Estimates, from a fitted model

# ML-estimated band gap [eV]
CH$_5$N$_2$GaBr$_{2.8}$Cl$_{0.2}$ 3.70
O$_{25}$PSb$_3$Ta$_6$ 4.00
K$_4$Se$_{14}$Zr$_3$ 1.88